Hf2Al3SeN5 [Immm]
functional: ML-HSE06 hybrid DFT
electronic contribution to the dielectric constant: 6.02

Bi$_{4}$O$_{5}$S [Cm, monoclinic]
functional: ML-r2SCAN meta-GGA
r2SCAN high-frequency relative permittivity: 7.08

AgMgCdScSe4 [P-3m1]
functional: ML-r2SCAN meta-GGA
r2SCAN high-frequency relative permittivity: 8.5

ordered CdS$_{0.25}$Se$_{0.75}$ [Pmm2, orthorhombic]
functional: ML-r2SCAN meta-GGA
r2SCAN high-frequency relative permittivity: 6.31

Cr$_{3}$NiGe$_{3}$O$_{8}$ [P2$_{1}$/m, monoclinic]
functional: ML-HSE06 hybrid DFT
electronic contribution to the dielectric constant: 5.44

Zn3Hg3S4O2 [Pmn21]
functional: ML-HSE06 hybrid DFT
electronic contribution to the dielectric constant: 6.12

K$_{6}$HfNi$_{2}$Au$_{2}$O$_{9}$ [I4$_{1}$/a, tetragonal]
functional: ML-r2SCAN meta-GGA
electronic contribution to the dielectric constant: 3.95

titanium disulphide [P4$_{2}$/nmc, tetragonal]
functional: ML-PBE0
electronic contribution to the dielectric constant: 9.9